Estimates for ideal, clean interfaces

[ML-r2SCAN+rVV10] cubic NaCl(100) with a cubic V(110) overlayer (remark: this method failed a lab check: work of separation): separation work = 0.43 J m⁻²
[ML-r2SCAN+rVV10] cubic Cu(110) with a cubic PdCu3(111) overlayer: separation work = 3.15 J m⁻²
[ML-r2SCAN+rVV10] Pnnm Ti2Se(110) on P-3m1 HfTe2(0001): separation work = 1.5 J m⁻²
[ML-r2SCAN+rVV10] cubic MgTe2(100) with a hexagonal Nb3Se4(10-10) overlayer (remark: this method failed a lab check: work of separation): separation work = 1.12 J m⁻²